Estimates, from a fitted model

For each compound: ML-estimated volume per atom [Å³]; ML-estimated formation enthalpy [eV/atom]; ML-estimated thermal conductivity [W m⁻¹ K⁻¹]; ML-estimated hardness [GPa]; ML-estimated Debye temperature θ_D [K]
KEuBiSe₃: 30.6 -1.32 0.76 1.1 173
La₂FeBi: 29.1 -0.56 1.5 2.3 161
Sr₂MnV₂HO₉: 12.67 -2.61 1.5 4.8 392
SmH₃C₃S₆: 18.01 -0.35 1.4 1.7 232
C5Cl3Se: 18.49 0.07 2.5 1.5 176
K3Sn5Cl2.4I0.6F10: 21.3 -2.29 0.65 1.0 188
CsTmHgS3: 27.3 -1.48 0.73 1.6 176
K₂PtAs₂ (space group Cmcm): 27.9 -0.56 1.2 2.1 181
MnLi₈N₂F₆: 9.55 -2.33 3.3 2.8 586
CrCoC₂N₃F₅: 13.86 -1.27 2.1 3.4 317
Ba₂MnH₂O₄: 13.77 -2.23 1.6 3.5 295
Cs₁₀MgPd₃Cl₁₈: 34.4 -1.84 0.56 1.0 138
CaP₃Bi₃O₁₂: 13.35 -2.24 1.6 4.7 353
LuNiAsO: 14.69 -1.86 5.2 5.7 268
AgInSm4S8: 22.5 -1.82 0.9 3.8 264
Dy₄Ta₆O₁₉ (space group I23): 12.33 -3.40 5.3 7.4 406
CoGe4H4N2Nd4O10: 13.48 -1.97 1.6 5.2 357
TiC₂Cl₂F₄ (space group P1̄): 17.18 -1.83 2.1 1.9 211
NaCr(SO₃)₂ (space group C2/c): 12.95 -1.77 2.8 4.2 382
FeSb2S4Cl: 22.9 -0.49 1.2 1.2 226
B2H18Ni3P2O20: 8.26 -1.48 2.2 2.8 527
Hg3PS4Br: 24.4 -0.35 0.47 1.0 158
Lu4In20Ni11 (space group C2/m): 18.67 -0.36 29 4.2 265
YP₄H₄NO₈F₈: 13.06 -2.40 1.3 2.0 276